ML estimates for materials that may not exist (not simulated directly).

ScPd6Ga intermetallic (space group #65) was studied in ML-DFT-r2SCAN, where its plasma energy equals 4.03 eV.
Within ML-r2SCAN+rVV10, an Ir(001)/CaMoO4(112) (scheelite type) stack (remark: this method failed a lab check) is found to have an ideal work of separation (W_sep) of 1.02 J/m².
Within an ML model of a dielectric-dependent hybrid with spin–orbit coupling, the interface of β-Ga1.75In0.25O3 with β-Al0.75In0.5Ga0.75O3 grown on β-Al0.75Ga1.25O3(−201) (remark: this method failed a lab check) is found to have a conduction band offset Ec(second layer) − Ec(first layer) of 0.21 eV.
Within ML-r2SCAN with hybrid band edges, LaTmO3 deposited on Si (remark: a learned potential made the glass; this method failed a lab check; 4f levels left out) is found to have an electron tunneling barrier of 1.76 eV.
The (001) surface of TlLiBaP2O7 (space group P21/c) (from the bulk band edges) was studied in ML-DFT-r2SCAN, where its VBM depth below vacuum equals 6.08 eV.
Within ML-r2SCAN on a learned potential's paths, Zn_i migration in Al2ZnMo intermetallic (space group #66) (path: the easiest) is found to have an E_mig of 0.48 eV.
The (001) surface plane of titanium lead oxide (TiPbO4) (space group #113) was studied in ML-RPBE, where its ΔE_H2O* (RPBE) equals -0.69 eV.
Within ML-r2SCAN+rVV10, amorphous hafnium germanium tantalum titanium oxide (Ge/(Hf+Ge+Ta+Ti) = 0.32, Ta/(Hf+Ge+Ta+Ti) = 0.15, Ti/(Hf+Ge+Ta+Ti) = 0.15) (remark: a learned potential made the glass) is found to have a density (d) of 6.60 g/cm^3.